Formula; Space group; System; Theory; Remark; Result
Cu2CdGeTeSe3; Cm; -; ML-r2SCAN+rVV10; -; universal anisotropy index (5G_V/GR + KV/KR − 6) 0.94
NdSb(100)/Sb(0001) junction; -; -; ML-r2SCAN+rVV10; -; work function difference (NdSb minus Sb) -0.22 eV
Y3AuS6; P-1; Cl on S's site; ML-r2SCAN with HSE06 band edges; further charges may be stable; donor level (+/0) below Ec 0.20 eV
Li2FeGeF6; P4/mmm; -; ML-r2SCAN+U shifted to the HSE06 gap; -; static electronic birefringence 0.0120